Fm-3m RbCl(100) on Pm-3m KHgF3(100); ML-r²SCAN+rVV10 with HSE06 band edges; valence band offset (RbCl relative to KHgF3) -1.02 eV
melt-quenched amorphous P0.75Al0.21B0.04; ML-DFT-r2SCAN (remark: a learned potential made the glass); ρ 3.14 g cm⁻³
NaSrHg in I4/mmm; ML-r²SCAN+rVV10; heat of formation -0.33 eV atom⁻¹
orthorhombic Al4 Mn1 Ni3(100) slab in Cmmm, no. 65; ML-DFT-r2SCAN; WF 4.75 eV
Ca2N contact to 1L WS2; ML-r²SCAN+rVV10; work of separation without relaxation 1.41 J m⁻²
cubic TiW(111) [bcc (111)]/trirutile Bi2MgO6(110) contact; ML-r²SCAN+rVV10 with HSE06 band edges (remark: this method failed a lab check); electron Schottky barrier -0.94 eV
PtTe contact to 1L ZrS2; ML-r²SCAN+rVV10 with HSE06 band edges (remark: this method failed a lab check); electron Schottky barrier 0.29 eV
LaY0.5Al0.5O3/Pb0.5Ba0.5ZrO3 heterojunction on SrSnO3(001); an ML model of a dielectric-dependent hybrid + SOC (remark: this method failed a lab check); conduction band offset (Ba0.5Pb0.5ZrO3 relative to LaAl0.5Y0.5O3) -2.03 eV
melt-quenched amorphous aluminum magnesium oxynitride (Mg/(Al+Mg) = 0.09, N/(N+O) = 0.9); ML-DFT-r2SCAN (remark: a learned potential made the glass); low-frequency dielectric constant 10.3
fcc Ag, dilute Sc impurity; ML-DFT-r2SCAN; ΔH_sol (elemental solute reference) -0.50 eV
Ag2Zr(SeO3)2F2 in Cmce, N on O's site; ML-r²SCAN with HSE06 band edges (remark: further charges may be stable); acceptor level (1-/0) above E_v 1.30 eV
trigonal Ir3 P2(01-11) slab in P-3m1, no. 164; an ML model of the study of adsorption in HSE06 (starting from r²SCAN's structures); ΔE_H* (HSE06) -0.51 eV
rhombohedral As1 Ca1 In1 Te1 in R3m, no. 160, As_Te; ML-r²SCAN+rVV10 with HSE06 band edges (remark: further charges may be stable); acceptor level (1-/0) above E_v 0.05 eV
chalcopyrite MgSnSb2; ML-DD-RSH-CAM with spin-orbit coupling; estimated E_gap 0.89 eV
bilayer BaSbSe2F; ML-r²SCAN+rVV10 (remark: this method failed a lab check); separation energy per unit area 0.332 J m⁻²
orthorhombic Al1 Mo3 Pt3 Sn1(011) slab in Pmm2, no. 25; ML-r²SCAN+rVV10; E_surf 2.28 J m⁻²
amorphous Y37Al37As26 oxide; an ML model of a learned potential; ρ 4.13 g cm⁻³
PtTe contact to 1L ZrSe2; ML-r²SCAN+rVV10; work of separation without relaxation 0.30 J m⁻²
cubic F4 Rb3 Tl1 in Pm-3m, no. 221; ML-r²SCAN and HSE06; ε_∞ 2.37
Cd3Ti on amorphous SiO2; ML-DFT-r2SCAN (remark: a learned potential made the glass); ideal work of separation with unrelaxed surfaces 0.29 J m⁻²
orthorhombic Bi1 O4 P1 in Pnma, no. 62; ML-DFT-HSE06; ε_∞ 3.79
largely disordered Os3Ca on amorphous HfO2; ML-DFT-r2SCAN (remark: a learned potential made the glass); ideal work of separation with unrelaxed surfaces 3.65 J m⁻²
WSi/a-ZrO2 gate stack, with 7 interfacial O atoms per nm²; ML-DFT-r2SCAN (remark: a learned potential made the glass; this method failed a lab check); effective work function of the metal on the dielectric 4.20 eV
monoclinic K1 La1 S3 Tl2 in P2_1/m, no. 11; ML-r²SCAN+rVV10; estimated E_gap 1.89 eV
VIn2Sn3BO11 in P21, (301) surface; ML-r²SCAN+rVV10; ionisation energy 5.21 eV
cubic Li1 Sn3 in Pm-3m, no. 221; ML-r²SCAN+rVV10; bulk modulus 47.6 GPa
AgBrF6 in R-3, (11-20) surface; ML-r²SCAN+rVV10; E_surf 0.20 J m⁻²
Ga0.5In0.5As/In0.25Al0.75As0.75Sb0.25 heterojunction on GaSb(001); ML-HSE06 + SOC (remark: this method failed a lab check); conduction band offset (In0.25Al0.75As0.75Sb0.25 relative to In0.5Ga0.5As) 0.89 eV
tetragonal La1 Pt1 Ta2(112) slab in I4/mmm, no. 139; ML-DFT-r2SCAN; WF 3.31 eV
crystalline AgTc/a-HfSiO4 gate stack; ML-DFT-r2SCAN (remark: a learned potential made the glass; this method failed a lab check); effective work function of the metal on the dielectric 4.28 eV
AlMo4Se8 in F-43m; ML-r²SCAN+rVV10; effective hole mass 5.1 m_0
hexagonal Te in P6/mmm, no. 191, dilute Co impurity; ML-DFT-r2SCAN; ΔH_sol (elemental solute reference) 0.14 eV